Estimated by a model fitted to DFT

According to ML-HSE06, a complex of a K_Ti substitution and a W_Ti substitution in anatase TiO2 has an energy released by the reaction K_Ti(-3) + W_Ti(+1) → K_Ti–W_Ti(-2) of 0.35 eV.
According to surrogate HSE06, Re occupying one Ge site immediately neighbouring a single Te atom replacing Ge in diamond-cubic Ge (Fd-3m) has a binding energy for Re_Ge(0) + Te_Ge(+2) → Re_Ge–Te_Ge(+2) of 0.58 eV.
At the ML-estimated HSE06 level, Al on Sn's site next to Lu on Sn's site in rutile SnO2 (P42/mnm) shows a binding energy (attraction positive) for Al_Sn(+1) + Lu_Sn(0) → Al_Sn–Lu_Sn(+1) of 1 eV.
At the ML-HSE06 level, C on Ga's site next to interstitial Li in zinc-blende GaAs shows a complex binding energy with E_F at mid-gap of -0.2 eV.
According to ML-estimated HSE06, N on O's site next to Y on Al's site in rhombohedral LaAlO3 (R-3c) has a binding energy associated with N_O(+1) + Y_Al(0) → N_O–Y_Al(+1) of 0.39 eV.
According to ML-HSE06 hybrid DFT, a defect pair of La on the Hf site and a vanadium interstitial in o-HfO<sub>2</sub> (Pca2<sub>1</sub>, No. 29) has a binding energy of the complex (La<sub>Hf</sub>[-] + vanadium<sub>i</sub>[2-] → (La<sub>Hf</sub>-vanadium<sub>i</sub>)[3-], isolated defects minus complex) of 0.23 eV.
At the estimated HSE06 level, a complex of Hf on the Si site and a N vacancy in beta-Si3N4 shows a binding energy of the complex formed via Hf_Si(0) + v_N(+1) → Hf_Si–v_N(+1) of 1.27 eV.
According to surrogate HSE06, substitutional C on the Ga site in the first coordination shell of Ti substituting for Ga in hexagonal GaN has a binding energy with pair and constituents neutral of 0.64 eV.